To the reader: each result here is what a machine-learned model estimates the named functional would give, not a calculation or measurement. Some random noise has been added.

Q: What is the estimated r2SCAN film-substrate work of separation (including relaxation, with the impurity remaining on the surface where it is more stable) for Mg (0001)/B-terminated ScB2 (11-21) with 0.57 ML of chromium between film and substrate (remark: not checked against measurements)? A: 2.04 J/m2.
This section concerns the CuAu (101)-on-ZnF2 (110) interface carrying carbon at a coverage of 0.40 ML (remark: this method failed a lab check: a work of adhesion's change between two substrates), whose relaxed work of separation (impurity left on the energetically preferred surface) in estimated r2SCAN+rVV10 is about 0.7 J/m2.
Q: What is the estimated r2SCAN relaxed interfacial work of separation for an overlayer of Cu (001) on Ta3N5 (110) with an amount of carbon equivalent to 1/2 ML at the buried interface (remark: not checked against measurements)? A: about 0.8 J/m2.
Within estimated r2SCAN, the interfacial work of separation (both surfaces relaxed, impurity retained by the one that binds it more strongly) for the V (110)/YOF (0001) junction incorporating 2.0 atoms/nm² of silicon (remark: not checked against measurements) comes to 0.8 J/m2.
The estimated r2SCAN data give the relaxed adhesion energy (work per area to split the interface, minimized over which surface keeps the impurity) for the interface between Ir (001) and CaF2 (111) containing 8.9 atoms of nitrogen per square nanometre (remark: not checked against measurements) as about 0.1 J/m2.
For W (110) on TiSi-terminated Ti5Si3 (10-11) with 4.9 atoms of aluminum per square nanometre trapped beneath the film (remark: this method has passed no lab check, and failed one on pairs that react), we find the estimated r2SCAN+rVV10 work of separation (relaxed separated slabs minus the joined interface, per unit area, with the impurity on its preferred side) to be 3.79 J/m2.
In the case of the Ti (0001)/VSi-terminated V3Si (001) junction incorporating an amount of phosphorus equivalent to 3/4 ML (remark: this method has passed no lab check, and failed one on pairs that react), the relaxed adhesion energy (work per area to split the interface, minimized over which surface keeps the impurity) from estimated r2SCAN+rVV10 is 3.11 J/m2.
Note that the estimated r2SCAN relaxed interfacial work of separation for the RuAl (110)/baddeleyite-structured ZrO2 (111) junction incorporating sulfur at an areal density of 10.1 nm^-2 (remark: not checked against measurements) is about 0.1 J/m2.
We consider an overlayer of Mo (110) on Nb2O5 (111) with 1.2e15 silicon atoms per square centimetre at the buried interface (remark: not checked against measurements), for which the estimated r2SCAN relaxed work of adhesion is 0.7 J/m2.
The estimated r2SCAN result for the relaxed work of adhesion of the Ru (0001)/B-terminated VB2 (0001) boundary decorated with 3.7 atoms of oxygen per square nanometre (remark: not checked against measurements) is 1.84 J/m2.
The entry for the Bi (0001)/VC (001) boundary decorated with an amount of sulfur equivalent to 2/3 ML (remark: not checked against measurements) records the estimated r2SCAN work of separation after relaxation as 0.1 J/m2.
When the Rh (001)/CaF2 (111) interface after the addition of chlorine at a coverage of 0.60 ML (remark: not checked against measurements) is treated with estimated r2SCAN, the work of separation after relaxation is 0.12 J/m2.
For Al (111) deposited over sulfur at an areal density of 9.8 nm^-2 on MoSi2 (001) (remark: not checked against measurements), estimated r2SCAN gives the relaxed interfacial work of separation as about 0.66 J/m2.
Within estimated r2SCAN+rVV10, the relaxed work of separation (cost per unit area of detaching the film, with the impurity on the more favourable face) for a layer of In (101) on a substrate of VSi-terminated V3Si (001) with boron at 3.7 atoms per nm² sandwiched between them (remark: this method has passed no lab check, and failed one on pairs that react) comes to 2.18 J/m2.
For the Pb (111)/Al-terminated Ti2AlC (0001) stack with 6.9e14 atoms/cm² of carbon between the layers (remark: not checked against measurements), we find the estimated r2SCAN relaxed separation work to be about 0.3 J/m2.
The estimated r2SCAN+rVV10 result for the relaxed work of separation (cost per unit area of detaching the film, with the impurity on the more favourable face) of an interface holding 2.67 ML of chromium between Sr (001) and SnO (001) (remark: this method failed a lab check: a work of adhesion's change between two substrates) is about 0.8 J/m2.
